* amorphous Ga40Ge22Se38: ML-r2SCAN+rVV10 (remark: a learned potential made the glass) density 5.0 g/cm³
* film of TiP on AlN (0001̄): ML-r²SCAN interface energy 2.1 J/m²
* CaBiO₂Cl (010) surface (Cmcm, #63): ML-r2SCAN+rVV10 ionization energy 6.5 eV
* cadmium zinc selenide (CdZnSe₂) (Cm, #8), lithium incorporated on the cadmium sublattice: ML-DD-RSH-CAM (remark: further charges may be stable) transition level above valence band (+1/0) 0.1 eV
* thulium indium nitride (TmInN₂) (R3̄m, #166), vanadium incorporated on the thulium sublattice: ML-HSE06 (remark: further charges may be stable; 4f levels left out) transition level above valence band (0/-1) 2.0 eV
* ZrSiBr4F4 (P-1): ML-r2SCAN+rVV10 hole mass 4 m_e
* Zr₁₀Si₂Sn₆As (P2/c, #13): ML-r2SCAN+rVV10 energy of formation -0.8 eV/atom
* amorphous SiMgON (34.2 at.% Si, 6.5 at.% Mg, 27.9 at.% O and 31.4 at.% N): ML-r2SCAN with HSE06's shift (remark: a learned potential made the glass; this method failed a lab check) estimated Tauc gap 5.1 eV
* amorphous Se-Ga-Ge (16 at.% Ga and 10 at.% Ge, balance Se): ML-r2SCAN+rVV10 (remark: a learned potential made the glass) formation energy -0.3 eV/atom
* Sb₂Si₃S₆ (I4̄3m, #217): ML-HSE06 estimated band gap 2.3 eV
* ferroelectric orthorhombic ZrO₂ (210)/NaNO₃ (101̄1) interface: ML-r2SCAN+rVV10 with HSE06 band edges valence offset (film less substrate) 0.9 eV
* amorphous Fe60Ta14B17Y9: ML-r²SCAN (remark: a learned potential made the glass) formation energy 0.1 eV/atom